Estimates, from a fitted model

For each compound: ML-estimated enthalpy of formation from the elements [eV/atom]; ML-estimated volume per atom [Å³]
intermetallic In4U is -0.22 25